BaCaGeSe$_4$ (space group Cm) was studied in ML-r2SCAN and r2SCAN+rVV10, where its static dielectric constant ε$_0$ equals 11.8.

Within ML-r2SCAN+U, AgUF$_6$ (space group R-3) is found to have an average electron effective mass of 14.0 m0.

Within ML-r²SCAN, Tc dissolved in Cu at 800 K is found to have a ΔG$_{seg}$ at grain boundaries of -0.29 eV.

amorphous Mg89Si11 oxide was studied in ML-r2SCAN+rVV10 (remark: a learned potential made the glass), where its formation energy equals -2.90 eV atom⁻¹.

LiCrCl4 (space group I41/a) (at 300 K) was studied in ML-r²SCAN, where its lattice thermal conductivity without isotope scattering equals 2.10 W/m·K.

Within ML-r²SCAN, LaF$_2$CuGa$_2$ (space group Cmmm) is found to have a plasma frequency of 3.76 eV.

Within ML-r2SCAN with HSE06 band edges, a Mo$_8$P$_5$ contact on β-Ga$_2$O$_3$(001) (remark: this method failed a lab check) is found to have an n-type Schottky barrier height of 0.60 eV.

Within ML-r2SCAN with HSE06 band edges, Ru vacancy in MgNb2VFe2RuO13 (space group P-1) (remark: further charges may be stable) is found to have a trap level E$_t$ − E$_v$ (0/+) of 0.59 eV.

Within ML-r2SCAN+U, NiAl$_5$O$_9$ (space group Cc) is found to have a bulk modulus K of 242 GPa.

Within ML-r²SCAN, Ba2Zn2SnGe (space group Pnma) (remark: without LO-TO splitting) is found to have a highest phonon wavenumber at q = 0 (without LO–TO splitting) of 208 cm-1.

Ta on Zn's site in Zn2TaP3 (space group Cmc21) was studied in ML-r2SCAN with HSE06 band edges (remark: further charges may be stable), where its trap level E$_t$ − E$_v$ (-/0) equals 1.52 eV.

Within ML-HSE06, Ba$_2$CdTeO$_6$ (space group I4/m) is found to have a high-frequency dielectric constant of 3.87.

Within ML-HSE06, La$_3$BaGaSe$_7$ (space group P1) is found to have an estimated E$_{gap}$ of 2.53 eV.

Pm-3m LuMg(100) on F-43m ScNiBi(100) was studied in ML-r2SCAN+rVV10 with HSE06 band edges (remark: this method failed a lab check), where its n-type Schottky barrier height equals 0.20 eV.

TiCo$_2$B$_4$(112) surface (space group Immm) was studied in ML-r²SCAN, where its DFT-r2SCAN adsorption energy of atomic oxygen equals -1.28 eV.

Cu$_9$Mg$_5$ (space group C2/m) was studied in ML-r²SCAN, where its estimated E$_{gap}$ equals 0.00 eV.

a K contact on Ga$_2$AsP(001) was studied in ML-r²SCAN, where its specific interfacial energy equals -0.11 J/m2.

C40-structured TaSi$_2$(11−21) with a CuAu(101) overlayer was studied in ML-r2SCAN+rVV10 (remark: this method failed a lab check), where its interfacial cleavage energy equals 2.83 J/m2.

Within ML-r²SCAN, an isolated Mn solute atom in aluminium (space group Fm-3m) is found to have a solution energy referenced to the solute's elemental chemical potential of -0.61 eV.

the a-Al$_2$O$_3$–crystalline Zr$_3$Ni interface, with 4.5 O/nm² at the interface was studied in ML-r²SCAN (remark: a learned potential made the glass; this method failed a lab check), where its effective work function of the metal on the dielectric equals 3.56 eV.

the GdNbO$_4$(110) [C2/c]/SiO$_2$(10-10) [P3$_2$21] interface was studied in ML-r2SCAN+rVV10 with HSE06 band edges (remark: 4f levels left out), where its valence band offset (GdNbO$_4$ relative to SiO$_2$) equals 0.70 eV.

Within ML-r²SCAN, an amorphous SiO$_2$–HfO$_2$ dielectric stack incorporating a layer of Zr–P–O with cation fractions of 75% Zr and 25% P (remark: a learned potential made the glass; this method failed a lab check; the HfO2 is largely crystalline) is found to have a threshold-voltage change (ΔV$_{TH}$) of -0.179 V.

Within ML-r2SCAN+rVV10 with HSE06 band edges, scheelite-structured BaWO$_4$(001) with a TiAl(101) overlayer is found to have an n-type Schottky barrier height of 1.36 eV.

(HfO$_2$)$_{0.825}$(PbO)$_{0.144}$(P$_2$O$_5$)$_{0.031}$ glass was studied in ML-r2SCAN+rVV10 (remark: a learned potential made the glass), where its formation energy equals -3.40 eV atom⁻¹.

Be$_\text{Al}$ in Al$_2$(CN$_2$)$_3$ (space group R-3c) was studied in ML-r2SCAN with HSE06 band edges (remark: further charges may be stable), where its trap level E$_t$ − E$_v$ (-/0) equals 1.41 eV.

The (112) surface of EuGa4 (space group I4/mmm) was studied in ML-r²SCAN, where its specific surface energy equals 0.71 J/m2.

Within ML-r2SCAN+rVV10, Zr$_5$Te$_6$ (space group P6$_3$/mmc) is found to have a plasma frequency of 1.82 eV.

ordered Mg$_{0.6}$Cd$_{0.4}$O (space group P-3m1) was studied in ML-PBEsol+U, where its static dielectric constant ε$_0$ equals 16.1.

Within ML-r2SCAN+rVV10, zirconium(IV) chloride (space group P2/c) (remark: without LO-TO splitting) is found to have a highest phonon wavenumber at q = 0 (without LO–TO splitting) of 390 cm-1.

Gd$_6$CoSb$_2$(20-21) surface (space group P-62m) was studied in ML-r²SCAN, where its specific surface energy equals 0.94 J/m2.

Within ML-r²SCAN, RbPtWIO9 (space group Pmc21) is found to have a bulk modulus K of 89 GPa.

Neutral V$_\text{O}$ in Mo$_3$Sb$_2$O$_{14}$ (space group P-1) (O-rich) was studied in ML-r²SCAN, where its formation energy E$_f$ equals 2.29 eV.